Q: What does ML-r2SCAN with HSE06's shift give for non-crystalline strontium tungsten tellurium oxide (W/(Sr+W+Te) = 0.41, Te/(Sr+W+Te) = 0.17) (remark: a learned potential made the glass; this method failed a lab check)?
A: The predicted optical band gap (Tauc) is 4.35 eV.